Within ML-DFT-r2SCAN, the (101) face of tetragonal Y-Au-In compound Y$_{2}$Au$_{2}$In (P4$_{2}$/mnm, No. 136) is found to have a work function φ of 3.6 eV.